Learned estimates of DFT results:

When the (110) face of FeCoB (iron cobalt boride) (Ima2, No. 46) is calculated with ML-r2SCAN, the workfunction is 4.47 eV.
When GeV2S7 (P-1) is calculated with ML-r2SCAN+rVV10, the ΔH_f is -0.68 eV per atom.
We ran ML-r2SCAN on Ca3MgCu2 (C2/m) and found that its plasma frequency is 3.69 eV.
When BaIrIn₂Ge (barium iridium indium germanide) (I4mm, No. 107) is calculated with ML-r2SCAN, the electron-phonon resistivity at 300 K is 30.2 μΩ cm.
We ran ML-r2SCAN on amorphous La58Si42 oxynitride with 12% N (remark: a learned potential made the glass) and found that its estimated band gap (tail states included) is 3.66 eV.
When CaNaMgAl intermetallic (P4mm, No. 99) is calculated with ML-r2SCAN, the plasma frequency is 4.80 eV.
We ran ML-r2SCAN on Ce₅CuSn₃ intermetallic (P6₃/mcm, No. 193) and found that its modulus of rigidity (G) is 30.0 GPa.
When KMgRhF6 (P-31c) is calculated with ML-r2SCAN, the effective mass of electrons is 36 m_e.
We ran ML-r2SCAN on paired Ba-on-Ag and Ag-on-Ba antisites in Ba₆AgN₃ (barium silver nitride) (P2₁/m, No. 11) (charge: 0) and found that its E_f (close antisite pair) is 1.80 eV.
When LaLuO3/PbSn0.5Ti0.5O3 on PrScO3(001) is calculated with an ML model of a dielectric-dependent hybrid + SOC (remark: this method failed a lab check), the VBO (first layer − the second layer) is -0.32 eV.
When Al2(NO3)4·5H2O (C2/c) is calculated with ML-r2SCAN+U+rVV10, the ΔH_f is -1.15 eV per atom.
When LiOsGe₄ (lithium osmium germanide) (I4/mcm, No. 140) is calculated with ML-r2SCAN+rVV10, the modulus of rigidity (G) is 77 GPa.
We ran ML-r2SCAN on Fe and Mn on each other's sites in MnFeI (I23) (charge: 0) and found that its E_f (close antisite pair) is 0.62 eV.
We ran ML-r2SCAN+D4 on ThTa₂Se₆ (thorium tantalum selenide) (C2/m, No. 12) and found that its ΔH_f is -1.20 eV per atom.
We ran ML-HSE06 + SOC on the CdₓMg₁₋ₓS (x = 0.9375)/HgₓCd₁₋ₓS (x = 0.6875) interface, (001) orientation, at the in-plane lattice constant of In₀.₅₄Al₀.₄₆As (remark: this method failed a lab check) and found that its CBO (second layer − the first layer) is -0.88 eV.
When OsIrSiAs₇ (P-1, No. 2) is calculated with ML-r2SCAN, the ε_elec from r2SCAN is 18.2.
When a hydrogen interstitial (Hᵢ) in CdCu₂TeSe (Pnma, No. 62) is calculated with an ML model of the study of a defect (r2SCAN, against HSE06's band edges) (remark: further charges may be stable), the defect formation energy for a midgap Fermi level, minimized over the allowed atomic chemical potentials is 1.71 eV.
We ran ML-r2SCAN on a learned potential's paths on O migration by the vacancy mechanism in Hf7Sc8Ga8SnO40 (I-42d) (charge: -2, path: the easiest) and found that its migration energy ΔE_m is 0.72 eV.
We ran ML-r2SCAN on Rh dissolved in Ru at 600 K and found that its grain-boundary segregation free energy ΔG_seg is -0.19 eV.
When LiNb₂O₆ (lithium niobium oxide) (Immm, No. 71) is calculated with ML-r2SCAN, the ΔH_f is -2.54 eV per atom.
We ran ML-r2SCAN+rVV10 on Sr3PtSe2 (Immm) and found that its modulus of rigidity (G) is 27.1 GPa.
When LaGe/InAs(100) is calculated with ML-r2SCAN, the interface energy is -0.66 J/m².
When YSc₂P₂S (Immm, No. 71) is calculated with ML-r2SCAN, the ΔH_f is -1.96 eV per atom.
We ran an ML model of a dielectric-dependent hybrid + SOC on LaAl0.75Lu0.25O3/NaSbO3 on SrSnO3(001) (remark: this method failed a lab check) and found that its VBO (first layer − the second layer) is 0.71 eV.
When Bi(01-12)/single-layer antimonene is calculated with ML-r2SCAN+rVV10, the unrelaxed interfacial cleavage energy is 0.34 J/m².
We ran ML-r2SCAN on amorphous Al₀.₃₉Y₀.₃₄Si₀.₂₇O₁.₆₃₅ (remark: a learned potential made the glass) and found that its energy of formation per atom is -3.32 eV per atom.
We ran ML-r2SCAN on paired Fe-on-Si and Si-on-Fe antisites in FeSi₃ (iron silicide) (P2/m, No. 10) (charge: 0) and found that its E_f (close antisite pair) is 3.00 eV.
We ran ML-r2SCAN on Ba₃Co₂Cu₄P₉ (barium cobalt copper phosphide) (P-1, No. 2) and found that its modulus of rigidity (G) is 48.2 GPa.
We ran ML-r2SCAN on NiCu₆Sn intermetallic (Pmma, No. 51) and found that its electron-phonon resistivity at 300 K is 6.4 μΩ cm.
When the (001) face of HfSe₄ (hafnium selenide) (P2₁/m, No. 11) is calculated with ML-r2SCAN, the surface energy per unit area is 0.06 J/m².
When LaNiIn₅ intermetallic (P4/mmm, No. 123) is calculated with ML-r2SCAN, the electron-phonon resistivity at 300 K is 15.9 μΩ cm.
When AgPt on amorphous SiO2 is calculated with ML-r2SCAN (remark: a learned potential made the glass; this method failed a lab check), the eWF is 4.09 eV.